Output of a DFT surrogate for known or invented materials:

| formula | symmetry | theory | remark | minimum lattice contribution to the thermal conductivity [W/(m·K)] |
|---|---|---|---|---|
| Y₂Hf₃MgPd₃ | Pm-3m | ML-r²SCAN | probably metallic, and in good metals electrons carry most of the heat | 0.563 |
| In2GaVO6 | R3 | ML-r2SCAN+U | - | 1.42 |
| ordered Hf₀.₅Zr₀.₅Si | P2₁/m | ML-r²SCAN | probably metallic, and in good metals electrons carry most of the heat | 1.11 |
| Ba₂MgFe₃B₄ | P-4m2 | ML-r²SCAN | probably metallic, and in good metals electrons carry most of the heat | 0.86 |
| Pd₂AuP | P4/mmm | ML-r²SCAN | probably metallic, and in good metals electrons carry most of the heat | 0.633 |
| CrGeHfO6 | P42nm | ML-r2SCAN+U | - | 1.76 |
| Ba₆SrSn₂ | P-6 | ML-r²SCAN | probably metallic, and in good metals electrons carry most of the heat | 0.226 |
| YSc4ZnCo5Ir3 | I4/mmm | ML-r²SCAN | probably metallic, and in good metals electrons carry most of the heat | 0.88 |
| Sr₅As₂OS | Cmc2₁ | ML-r2SCAN+rVV10 | - | 0.553 |
| LiHoSn | P-62m | ML-r²SCAN | probably metallic, and in good metals electrons carry most of the heat | 0.629 |
| Sc₂Cu | Pm-3n | ML-r²SCAN | probably metallic, and in good metals electrons carry most of the heat | 0.819 |
| Sc₄Al₇Zn₂ | R-3m | ML-r²SCAN | probably metallic, and in good metals electrons carry most of the heat | 1.31 |
| Mg14HfAl | Amm2 | ML-r²SCAN | probably metallic, and in good metals electrons carry most of the heat | 0.827 |
| K2Nb3Br9 | C2/m | ML-r2SCAN+rVV10 | - | 0.328 |
| FePdP | R-3m | ML-r²SCAN | probably metallic, and in good metals electrons carry most of the heat | 0.97 |
| Fe2NiAlC | P4/mmm | ML-r²SCAN | probably metallic, and in good metals electrons carry most of the heat | 1.66 |
| MnRh2Sc4 | P4/mmm | ML-r²SCAN | probably metallic, and in good metals electrons carry most of the heat | 0.828 |
| V2NiOsO6 | P21/m | ML-r2SCAN+U | - | 1.67 |
| SrRhBi₂ | Cmcm | ML-r2SCAN+rVV10 | probably metallic, and in good metals electrons carry most of the heat | 0.366 |
| Sr₄V₃Ag₂ | Pmmn | ML-r²SCAN | probably metallic, and in good metals electrons carry most of the heat | 0.378 |
| Sr₃Ga₂N₄ | C2/c | ML-r²SCAN | - | 1.08 |
| ZrMnAlGa₂₀ | Fd-3m | ML-r²SCAN | probably metallic, and in good metals electrons carry most of the heat | 0.725 |
| Li₄HfSe₄ | I-42m | ML-r²SCAN | - | 0.421 |
| C₉H₁₀NO₁₂Eu | P-1 | ML-r2SCAN+rVV10 | - | 1.07 |